Surrogate-model predictions

diamond cubic Si (space group Fd-3m), Ag_Si substitutional defect adjacent to the La-on-Si substitution
functional: estimated HSE06
Fermi-level-dependent binding energy at mid-gap: 2.02 eV